ML-r2SCAN+U and HSE06 predicts that Ba2MnB6O12 in R-3, No. 148 has an ε_ionic of 5.1.

ML-r2SCAN predicts that MgPt(ScO3)2 in P-1 has an ε_ionic of 8.9.

ML-r2SCAN+U and HSE06 gives K3NaCe4P16O48 in P-1 an ε_ionic of 4.53.

ML-r2SCAN predicts that Sr15Mg5Ti2Ge3N20 in R3m, No. 160 has an ε_ionic of 11.5.

ML-r2SCAN and r2SCAN+rVV10 gives MgIn2S2Se2 in C2, No. 5 an ε_ionic of 3.18.

ML-r2SCAN gives SrO2 in I4/mmm, No. 139 an ε_ionic of 9.1.

ML-r2SCAN gives Rb2LiVO4 in P-31c, No. 163 an ε_ionic of 4.7.

ML-r2SCAN+U and HSE06 predicts that Y3NiO5(OLi)3 in P21/m has an ε_ionic of 11.3.

ML-r2SCAN+U and HSE06 gives Ra3V2O9 in C2/c, No. 15 an ε_ionic of 10.3.

ML-r2SCAN gives RbHSeO4 in P21/c an ε_ionic of 3.04.

ML-r2SCAN+U and HSE06 predicts that Ni2AlO2(SbO3) in Pbam, No. 55 has an ε_ionic of 7.0.

ML-r2SCAN and r2SCAN+rVV10 predicts that Cd2BeSe3 in P1 has an ε_ionic of 3.40.

ML-r2SCAN+rVV10 and HSE06 gives CrNbO4 in I41md an ε_ionic of 50.

ML-r2SCAN gives MgBeGe2As3S in P-1 an ε_ionic of 2.35.

ML-r2SCAN gives ordered Mg0.5Cd0.5S in I-42d, No. 122 an ε_ionic of 2.98.

ML-r2SCAN gives Nb2OF8 in P2/c, No. 13 an ε_ionic of 4.04.

ML-r2SCAN and HSE06 predicts that Ba3CuAsO6 in C2/c, No. 15 has an ε_ionic of 11.0.

ML-r2SCAN and r2SCAN+rVV10 predicts that Rb4CdBr6 in R-3c, No. 167 has an ε_ionic of 3.16.

ML-r2SCAN predicts that La14Ge15PbN28O11 in P2_1/m, No. 11 has an ε_ionic of 17.1.

ML-r2SCAN predicts that Ni7Zr(BO3)6 in R-3, No. 148 has an ε_ionic of 5.3.

ML-r2SCAN gives Na5SbO5 in C2/m, No. 12 an ε_ionic of 5.1.

ML-r2SCAN gives ZnP4 in P2_13, No. 198 an ε_ionic of 5.1.

ML-r2SCAN and r2SCAN+rVV10 predicts that CsBr3 in Pnma, No. 62 has an ε_ionic of 2.89.

ML-r2SCAN gives PtGdTaO6 in P4_2nm, No. 102 an ε_ionic of 13.3.

ML-r2SCAN gives La3ScP3O10 in P1 an ε_ionic of 10.5.

ML-r2SCAN predicts that CsHTeO4 in P2_1/c, No. 14 has an ε_ionic of 3.98.

ML-r2SCAN gives Al3Zn4Cr2InS12 in Fmmm an ε_ionic of 4.49.

ML-r2SCAN predicts that BiInO3 in R-3, No. 148 has an ε_ionic of 14.8.

ML-r2SCAN+rVV10 and HSE06 predicts that C14H24Cl12InN8Sn6 in Fm-3m, No. 225 has an ε_ionic of 3.02.

ML-r2SCAN+U and HSE06 predicts that RbLa4CoO8 in Cmmm, No. 65 has an ε_ionic of 18.5.

ML-r2SCAN predicts that YCu3O3 in Im-3, No. 204 has an ε_ionic of 6.8.

ML-r2SCAN and HSE06 predicts that K9Sb4Ir3O25 in R-3, No. 148 has an ε_ionic of 6.8.